Surrogate-model predictions

With surrogate r2SCAN, we obtain for Co_int carrying total charge 0 in SiC (3C) a long-range migration barrier of 1.66 eV.
Calculations on the La_Al-P_O pair in α-Al2O3 with ML-HSE06 yield a binding energy with the Fermi level at the conduction band's bottom of 0.21 eV.
With estimated HSE06, we obtain for a complex of Y at a Ga site and a Cl_i interstitial in wurtzite GaN in P63mc (remark: shallow levels aren't counted) a ε(0/-1) − E_V of 2.46 eV.
Calculations on arsenic in place of one nitrogen atom paired with yttrium in place of one aluminum atom in wurtzite AlN with ML-estimated HSE06 yield a neutral complex dissociation energy of -0.19 eV.
Calculations on a complex of a Cu_Zr substitution and Fe replacing a Zr atom in monoclinic ZrO2 with estimated HSE06 yield a pair binding energy (Cu_Zr(+2) + Fe_Zr(+1) → Cu_Zr–Fe_Zr(+3)) of 0.04 eV.
With ML-predicted HSE06, we obtain for a H_i interstitial beside niobium substituting for hafnium in polar orthorhombic HfO2 (remark: shallow levels aren't counted) a charge transition level (-2/-3) below the conduction band minimum of 0.5 eV.
With ML-predicted HSE06, we obtain for the N_Si-Ti_Si pair in silicon (remark: shallow levels aren't counted) a +1/0 thermodynamic level below the CBM of 0.71 eV.
With ML-estimated HSE06, we obtain for substitutional K on the Si sublattice beside substitutional Ge on the Si sublattice in alpha-quartz SiO2 in P3221 (remark: shallow levels aren't counted) a transition level for +1/0 relative to the VBM of 1.56 eV.
Calculations on the I_O-N_O pair in wurtzite ZnO in P63mc with ML-estimated HSE06 (remark: shallow levels aren't counted) yield a transition level for +2/+1 relative to the VBM of 0.47 eV.
With estimated HSE06, we obtain for the V_P-Na_i complex in cubic InP in F-43m (remark: shallow levels aren't counted) a transition level above valence band (+2/0) of 0.8 eV.
With surrogate HSE06, we obtain for As on Se's site next to Cl on Se's site in 2H-WSe2 a binding energy in the neutral charge state of 1.56 eV.